# Machine-learning estimates for possibly hypothetical materials

* Sr5(AsO4)3Cl (space group P63/m): ML-HSE06 electronic polarisability 31.1 Å³ per formula unit
* calcium antimonide (Ca₅Sb₄) (space group Cmce, #64): ML-HSE06 electronic polarisability 47.2 Å³ per formula unit
* cesium potassium sodium sulfide (Cs₂KNaS₂) (space group Pnma, #62): ML-r²SCAN and r²SCAN+rVV10 electronic polarisability 20.4 Å³ per formula unit
* ScNO₄ (space group P3₁21, #152): ML-HSE06 electronic polarisability 6.50 Å³ per formula unit
* Lu₃ONSe₂ (space group C2/m, #12): ML-r2SCAN electronic polarisability 21.0 Å³ per formula unit
* Lu3MoO6Cl3 (space group P63/m): ML-HSE06 electronic polarisability 23.8 Å³ per formula unit
* strontium rhenium oxide (Sr₂Re₃O₈) (space group C2/m, #12): ML-HSE06 electronic polarisability 24.2 Å³ per formula unit
* scandium zirconium tin oxide (Sc₂ZrSnO₆) (space group R3, #146): ML-HSE06 electronic polarisability 17.7 Å³ per formula unit
* cadmium beryllium oxide (Cd₂BeO₃) (space group Pc, #7): ML-r2SCAN electronic polarisability 9.3 Å³ per formula unit
* Cs3KFe4F16 (space group Pnma): ML-HSE06 electronic polarisability 27.0 Å³ per formula unit
* ZnS₂O₄ (space group I4/mcm, #140): ML-HSE06 electronic polarisability 9.4 Å³ per formula unit
* yttrium titanium tantalum oxide (YTiTaO₆) (space group P3̄, #147): ML-r2SCAN electronic polarisability 14.5 Å³ per formula unit
* Ni4Sb3PO14 (space group Fd-3m): ML-HSE06 electronic polarisability 27.5 Å³ per formula unit
* Cu6SiSn7O15 (space group P4/nmm): ML-HSE06 electronic polarisability 54.1 Å³ per formula unit
* CsAs2ICl2 (space group P21/m): ML-HSE06 electronic polarisability 25.0 Å³ per formula unit
* Na2ThTe3 (space group C2/m): ML-r2SCAN electronic polarisability 31.5 Å³ per formula unit
* yttrium bismuth sulfide (Y₃BiS₆) (space group R3̄, #148): ML-HSE06 electronic polarisability 39.3 Å³ per formula unit
* Ca₂Si₅N₈ (space group Pmn2₁, #31): ML-HSE06 electronic polarisability 21.5 Å³ per formula unit
* LaBiCu2O2S2 (space group P4mm): ML-r2SCAN electronic polarisability 23.5 Å³ per formula unit
* potassium lanthanum sulfide (KLaS₂) (space group P6₃/mmc, #194): ML-r²SCAN and r²SCAN+rVV10 electronic polarisability 14.6 Å³ per formula unit
* SrCdGeSe₄ (space group Ama2, #40): ML-r²SCAN and r²SCAN+rVV10 electronic polarisability 28.8 Å³ per formula unit
* Y2SnMoO8 (space group I-4): ML-r2SCAN electronic polarisability 18.9 Å³ per formula unit
* K₂Zn₂BrF₇ (space group P2₁/m, #11): ML-r2SCAN electronic polarisability 15.4 Å³ per formula unit
* 1:2 ordered perovskite Ba₃CoNb₂O₉: ML-r²SCAN+U and HSE06 electronic polarisability 26.7 Å³ per formula unit